Learned estimates of DFT results for real and hypothetical materials (not simulated directly).

Compound & Symmetry & System & Functional & Remark & Result \\
\hline
Ho2Ir3AlSi4 & P-4m2, tetragonal & - & ML-r²SCAN & - & plasma energy 4.60 eV \\
Nb3V2Rh & Cmmm, orthorhombic & - & ML-r²SCAN & - & formation energy from the elements -0.18 eV/atom \\
Hf3ZrO8 & P-1, triclinic & I_{i} center & an ML model of the study of a defect (r²SCAN, against HSE06's band edges) & further charges may be stable & mid-gap defect formation energy in the most favourable chemical-potential limit 7.03 eV \\
LaCO & C2/m, monoclinic & vacancy-mediated oxygen self-diffusion, ion charge: -2, path: the easiest & ML-HSE06 on a learned potential's paths & - & migration barrier 0.53 eV \\
NaSbO3/SrHfO3 heterojunction, pseudomorphic on AgNbO3(001) & - & - & an ML model of a dielectric-dependent hybrid + SOC & this method failed a lab check & E_c(SrHfO3) - E_c(NaSbO3) 3.53 eV \\
fcc Rh & - & isolated Ru solute atom & ML-r²SCAN & - & solution energy relative to the elemental solute 0.11 eV \\
rhombohedral LiCoO2(10-14)/cubic GaAs(100) heterostructure, fit 2 & - & - & ML-r²SCAN+rVV10 with HSE06 band edges & - & E_v(LiCoO2) - E_v(GaAs) -2.19 eV \\
C12H12Cl4Os2O4 & C2/c & - & ML-r²SCAN+rVV10 & - & effective mass of a hole (m*_h) 11.4 m₀ \\
Ba8Mg3In4Re6N14 & Pmmn, orthorhombic & - & ML-r²SCAN & - & formation energy from the elements -0.76 eV/atom \\
LiYGe2O6 & C2/c & (100) surface & ML-r²SCAN+U & - & E_vac − E_VBM 7.36 eV \\
β-Al0.25In0.25Ga1.5O3/β-AlGaO3 heterojunction, pseudomorphic on β-Al1.5Ga0.5O3(−201) & - & - & an ML model of a dielectric-dependent hybrid + SOC & this method failed a lab check & E_v(β-Al0.25In0.25Ga1.5O3) - E_v(β-AlGaO3) 0.40 eV \\
La3Si on amorphous HfO2 with 7 O/nm² between them & - & - & ML-r²SCAN & a learned potential made the glass & work of separation with slabs frozen at the interface geometry 3.38 J/m^2 \\
Ca0.5Sr0.5SnO3/YLu0.75Ga0.25O3 heterojunction, pseudomorphic on SrTiO3(001) & - & - & an ML model of a dielectric-dependent hybrid + SOC & this method failed a lab check & E_v(Sr0.5Ca0.5SnO3) - E_v(YGa0.25Lu0.75O3) -1.30 eV \\
Ba2Ca4Bi3Au2O4(011) surface & Immm, orthorhombic & - & ML-r²SCAN+rVV10 & - & surface energy σ 0.77 J/m^2 \\
SrMg6Al6Fe2W4 & P-6m2, hexagonal & - & ML-PBEsol & - & shear modulus μ 47.9 GPa \\
a-Co14Fe47P39 & - & - & ML-r²SCAN & a learned potential made the glass & ΔE_f -0.19 eV/atom \\
cubic SrF2(110) deposited on trigonal SrMg2Sb2(0001) & - & - & ML-r²SCAN+rVV10 & this method failed a lab check & ideal work of separation 0.85 J/m^2 \\
LaC2/Si(001) metal-semiconductor junction & - & - & ML-r²SCAN with HSE06 band edges & this method failed a lab check & electron injection barrier 0.23 eV \\
NaCa7K6O12H4 & Amm2, orthorhombic & - & ML-r²SCAN+rVV10 & - & formation energy from the elements -2.13 eV/atom \\
V8Zn4Si3Ge9 & P-6, hexagonal & - & ML-r²SCAN & - & K_0 130 GPa \\
CaSr2SiP & P4/mmm, tetragonal & - & ML-r²SCAN & - & formation energy from the elements -0.75 eV/atom \\
Cr5B6 & Cmmm & (010) surface & ML-r²SCAN & - & surface energy σ 2.87 J/m^2 \\
rhombohedral RbLuO2(0001) deposited on rhombohedral Bi2Te2Se(0001) & - & - & ML-r²SCAN+rVV10 & this method failed a lab check & ideal work of separation 0.29 J/m^2 \\
HfS2 & R-3m, rhombohedral & vanadium-on-hafnium substitution, at the defect's most favorable μ limit & ML-r²SCAN+rVV10 with HSE06 band edges & further charges may be stable & defect formation enthalpy with the Fermi energy at midgap 0.83 eV \\